# Surrogate-model predictions for possibly hypothetical materials

| Formula | Space group | System | Theory | Result |
|---|---|---|---|---|
| AtNiThO6 | No. 163 | - | ML-r2SCAN+U | formation energy with SOC -1.7 eV/atom |
| CaSn2In2 | I4/mmm | - | ML-r2SCAN meta-GGA | total solar absorptance of an opaque surface 35 % |
| Bi4Mo4O11 | Pbam | - | ML-r2SCAN+U | largest atomic magnetic moment 1.3 Bohr magnetons |
| CaSb10O10S6 | No. 15 | neutral Ca-site vacancy | ML-r2SCAN meta-GGA | change in total supercell magnetisation on introducing a vacancy 0.16 Bohr magnetons |
| Y2NiZr | No. 123 | - | ML-r2SCAN meta-GGA | mean sound velocity vm 2.7 km s⁻¹ |
| Ca3AuGe3 | No. 12 | - | ML-r2SCAN meta-GGA | imaginary part of the dielectric constant at a wavelength of 633 nm 14 |
| Zn2Ta2O7 | No. 12 | - | ML-r2SCAN meta-GGA | incompressibility K 117 GPa |
| Ba2CrPd4Re3 | No. 115 | - | ML-r2SCAN meta-GGA | maximum Drude plasma frequency 2.9 eV |
| Hf16Ti7VGe16 | No. 15 | - | ML-r2SCAN meta-GGA | characteristic Debye temperature Θ 375 K |
| Sr(111)/LaOCl(001) (matlockite structure) | - | - | ML-r2SCAN+rVV10 | interfacial separation 2.7 Å |
| Sc3In4NiIr2 | C2/m | - | ML-r2SCAN meta-GGA | Im ε_inter at ħω = 1.25 eV 30 |
| K2SeOF4 | No. 63 | - | ML-r2SCAN meta-GGA | valence-band density-of-states effective mass 22 m_0 |